Output of a DFT surrogate (not first-principles results)

Calculations on trigonal CaFeP2O7 (P3) with ML-r2SCAN+U (remark: without LO-TO splitting) yield a highest zone-center phonon of 1175 cm-1.